| Crystal | Symmetry | Theory | Remark | Result |
|---|---|---|---|---|
| Na5ThAg2AuS6 | C2/m | ML-HSE06+D3 | - | estimated bandgap energy 2.45 eV |
| Cd(101̄0)/1L-TiS₃ contact | - | ML-r²SCAN+rVV10 with HSE06 band edges | this method failed a lab check | electron injection barrier 0.17 eV |